Crystal	Space group	System	Method	Remark	Result
Li2AgF4	P42/nmc	-	ML-r²SCAN	-	hole density of states mass 18.8 m_e
NaCr2Se4	P2/m	-	ML-r²SCAN+rVV10	-	resistivity times mean free path 40.1 ×10⁻¹⁶ Ω m²
Ta2O5	P41212	vacant Ta site (Vac_{Ta})	ML-HSE	further charges may be stable	transition level below conduction band (0/-1) 3.07 eV
FrFe2Se4	P-1	-	ML-r²SCAN+rVV10	-	elastic constant (C12) 12 GPa
V3Cr3Si2	R32	-	ML-r²SCAN	-	interband ε2 (5 eV) 9.3
Zn7Bi3N2	Cmmm	-	ML-r²SCAN+rVV10	-	reflectance (450 nm) 48.5 %
LaNaSbF	P4/nmm	-	ML-HSE	-	predicted band gap with spin-orbit coupling 0.72 eV
KCoF5	C2/c	-	ML-r²SCAN+U	-	hole density of states mass 12.3 m_e